{"formula": "Ag₆SbNbS₈", "sg": "#115", "case": "evaluated at temperature T = 300 K", "xc": "ML-r2SCAN+rVV10", "lattice contribution to the thermal diffusivity [mm²/s]": 0.45}
{"formula": "intermetallic CsBaBi", "sg": "#62", "case": "evaluated at temperature T = 300 K", "xc": "ML-r2SCAN+rVV10", "lattice contribution to the thermal diffusivity [mm²/s]": 0.66}